{"compound": "tetragonal Mn2InGa3Co2", "space_group": "P4mm", "system": "neutral Co-site vacancy, Co-rich", "method": "ML-DFT-r2SCAN", "defect formation enthalpy ΔHf [eV]": 0.11}
{"compound": "trigonal CaRuF6", "space_group": "P-31m", "method": "ML-r2SCAN+rVV10", "predicted band gap Eg [eV]": 0.64}